{"compound": "silver indium ditelluride", "space_group": "I-42d", "system": "antisite In on the Ag sublattice, defect formation energy minimized over growth conditions", "method": "ML-r²SCAN+rVV10 with HSE06 band edges", "remark": "further charges may be stable", "defect formation energy E^f for a mid-gap Fermi level [eV]": 0.7}